Surrogate-model predictions

B1 MgO(100) on a tetragonal Sr₄As₂O(001) substrate by ML-predicted r2SCAN+rVV10 -> separation work 0.56 J/m2
tetragonal BaNb₄O₆(001) on an orthorhombic LaRh(010) substrate by ML-predicted r2SCAN+rVV10 -> separation work 1.51 J/m2
tetragonal WSi₂(001) on a tetragonal BiOI(001) substrate by ML-predicted r2SCAN+rVV10 (remark: this method failed a lab check: work of separation) -> separation work 0.32 J/m2
Pm-3m CsCl(100) on Pnma CaSnO3(010) by ML-predicted r2SCAN+rVV10 -> separation work 0.67 J/m2
hexagonal Zr(101̄1) on a cubic NiAl(110) substrate by ML-predicted r2SCAN+rVV10 -> separation work 3.59 J/m2
Ir(111) on SrO-ended SrTiO3(001) (cubic perovskite structure) by ML-predicted r2SCAN+rVV10 (remark: this method failed a lab check: a work of adhesion's change between two substrates) -> ideal work of separation (W_sep) 0.96 J/m2
Pt3Sn(111) on N-ended Ta2N(−12−11) (ε-Fe2N structure) by ML-predicted r2SCAN+rVV10 (remark: this method has passed no lab check, and failed one on pairs that react) -> ideal work of separation (W_sep) 3.2 J/m2
trigonal Pr₂O₂S(0001) on a hexagonal WSe₂(0001) substrate by ML-predicted r2SCAN+rVV10 -> separation work 0.35 J/m2
cubic NbC(100) on a cubic Tl₂PtCl₆(100) substrate by ML-predicted r2SCAN+rVV10 (remark: this method failed a lab check: work of separation) -> separation work 0.51 J/m2
CrB-type NiB(010) on a monoclinic TiO(201̄) substrate by ML-predicted r2SCAN+rVV10 -> separation work 3.25 J/m2
SiO₂(001) [I4̄2d] on a monoclinic ScTaO₄(010) substrate by ML-predicted r2SCAN+rVV10 -> separation work 2.42 J/m2
orthorhombic Nb₂C(100) on a hexagonal Mg(101̄0) substrate by ML-predicted r2SCAN+rVV10 -> separation work 2.77 J/m2
hexagonal MgB₂(101̄1) on a CuAu-type NbIr(101) substrate by ML-predicted r2SCAN+rVV10 -> separation work 3.83 J/m2
tetragonal Nb₄N₅(100) on a hexagonal Ti₂InN(0001) substrate by ML-predicted r2SCAN+rVV10 -> separation work 4.45 J/m2
L12 TmIn₃(100) on an α-CaF₂(111) substrate by ML-predicted r2SCAN+rVV10 (remark: this method failed a lab check: work of separation) -> separation work 0.66 J/m2
trigonal CaCd₂P₂(101̄1) on an orthorhombic Sr₂Sn(001) substrate by ML-predicted r2SCAN+rVV10 -> separation work 0.92 J/m2
Rh(111) on top of bixbyite-structured Y₂O₃(110) by ML-predicted r2SCAN+rVV10 (remark: this method failed a lab check: a work of adhesion's change between two substrates) -> ideal work of separation (W_sep) 2.03 J/m2
P21/m Ir4Si5(001) on I41/amd Sn(100) by ML-predicted r2SCAN+rVV10 -> separation work 1.96 J/m2
orthorhombic BiNbO₄(010) on a hexagonal InGaO₃(0001) substrate by ML-predicted r2SCAN+rVV10 -> separation work 1.19 J/m2
Pt(111) on top of C40-structured NbSi₂(112̄1) by ML-predicted r2SCAN+rVV10 (remark: this method has passed no lab check, and failed one on pairs that react) -> ideal work of separation (W_sep) 4.74 J/m2
P4/mbm Hf3Si2(110) on Pnnm CuSe2(010) by ML-predicted r2SCAN+rVV10 -> separation work 4.56 J/m2
tetragonal Fe₂B(001) on a cubic NaF(100) substrate by ML-predicted r2SCAN+rVV10 (remark: this method failed a lab check: work of separation) -> separation work 0.34 J/m2
Fm-3m PtSn2(111) on P-4m2 InGaP2(001) [zincblende (100)] by ML-predicted r2SCAN+rVV10 (remark: this method failed a lab check: work of separation) -> separation work 1.1 J/m2
cubic Sr₃SnO(100) on a C-type Lu₂Si₂O₇(110) substrate by ML-predicted r2SCAN+rVV10 (remark: this method failed a lab check: work of separation) -> separation work 0.96 J/m2